Crystal & Space group & Functional & Direct absorption onset at α = 1 μm⁻¹ [eV] \\
\hline
Fr2KScF6 & Fm-3m & ML-r2SCAN shifted to the HSE06 gap & 8.85 \\